{"formula": "FeCoB8", "sg": "P2/m, #10", "case": "(1 1 1) surface", "xc": "ML-r2SCAN+rVV10", "electron work function [eV]": 5.03}
{"formula": "Na5AgSi2S7", "sg": "C2/c, #15", "case": "neutral S-site vacancy, S-rich", "xc": "ML-r2SCAN", "formation enthalpy [eV]": 2.54}
{"formula": "NaCrS2", "sg": "P-3m1", "xc": "ML-HSE06", "high-frequency dielectric constant ε∞": 6.25}
{"formula": "K6Al4Ga2Si5O22", "sg": "P63/mmc, #194", "xc": "ML-HSE06", "high-frequency dielectric constant ε∞": 2.58}